tetragonal Ca$_{3}$MgGa$_{2}$ in P4/mmm, tetragonal; ML-DFT (r2SCAN); reflectivity (450 nm) 58.9 %
monoclinic Sc$_{6}$P$_{3}$SeS$_{2}$ in C2/m, monoclinic; ML-DFT (r2SCAN); cell volume per atom 18.8 Å^3/atom
rhombohedral Na$_{3}$VO$_{3}$Se in R3c, rhombohedral; ML-DFT (r2SCAN); vibrational free energy F$_{vib}$ at T = 1000 K -308 meV per atom
orthorhombic FeSe in Cmme, orthorhombic; ML-r2SCAN+rVV10; largest phonon band gap 12 1/cm
Co3NbO8 in P1; ML-r2SCAN+U and HSE06; sum of IR intensities 12600 km/mol
monoclinic KCoYF$_{6}$ in C2, monoclinic; ML-r2SCAN+U+rVV10; μ_0M_s 0.226 T
monoclinic BiTlCa$_{2}$Mg$_{4}$W$_{2}$O$_{8}$(PO$_{4}$)$_{4}$ in C2/m, monoclinic; ML-r2SCAN+rVV10; tensile modulus 123 GPa
trigonal YCu$_{2}$InO$_{4}$ in P-3m1, trigonal; ML-DFT (r2SCAN); C$_{12}$ 82 GPa
monoclinic Mo$_{3}$NiSi$_{8}$ in C2/m, monoclinic; ML-DFT (r2SCAN); absolute spin polarisation at the Fermi level 3.3 %
Bi2FeInO6 in R3; ML-r2SCAN+U; vibrational free energy F$_{vib}$ at T = 298 K 16 meV per atom
Mo2PtF12 in P-1; ML-r2SCAN+rVV10; C$_{66}$ 14.0 GPa
tetragonal Pd$_{5}$AuSn in P4/mmm, tetragonal; ML-DFT (r2SCAN); reflectivity (550 nm) 57.1 %